## rhombohedral KPrS2 (0001)/orthorhombic Ag2GeS3 (010) interface
ML-r2SCAN+rVV10 results
remark: this method failed a lab check
work of separation: 0.3 J/m^2

## Ca2Mg3B2Pd3 (Cc)
ML-optB88-vdW results
predicted band gap: 0.0 eV